Estimates, from a fitted model

compound | ML-estimated bulk modulus K [GPa]
Ta0.96Re0.04 | 210
Cd(MnN)2 | 120
Cs2Ni(TeO4)2 | 55
As2Se5 | 14
Rh0.1736Fe0.6944Si2 | 170
Zn0.74Fe0.18Mg0.08Al1.9Sc0.1O4 | 210
AgO2Y | 120
Ge6Zn2 | 64